Estimated by a model fitted to DFT

Fm-3m ThN (100) grown on P6_3/mmc NbSe2 (0001) by ML-estimated r2SCAN+rVV10 => work of separation 2.35 J/m²
P6_3/mmc Sr (0001) grown on P6/mmm ThIr5 (10-10) by ML-estimated r2SCAN+rVV10 => work of separation 2.98 J/m²
P4_2/mnm MoO2 (101) grown on C2/m Pt3Si (11-1) by ML-estimated r2SCAN+rVV10 => work of separation 2.59 J/m²
Pnma Nb2C (100) grown on I4/mmm OsAl2 (001) by ML-estimated r2SCAN+rVV10 (remark: this method failed a lab check: work of separation) => work of separation 3.87 J/m²
Fd-3m ZrW2 (111) grown on P6/mmm NdGa2 (0001) by ML-estimated r2SCAN+rVV10 => work of separation 3.89 J/m²
P-6m2 MoP (0001) grown on P6_3mc GaN (0001)B by ML-estimated r2SCAN+rVV10 (remark: this method failed a lab check: work of separation) => work of separation 3.91 J/m²
Ta (110)/NaTaO3 (010) interface by ML-estimated r2SCAN+rVV10 (remark: this method failed a lab check: a work of adhesion's change between two substrates) => work of separation 1.32 J/m²
Im-3m Na (100) grown on R32 Ni3S2 (10-11) by ML-estimated r2SCAN+rVV10 => work of separation 1.23 J/m²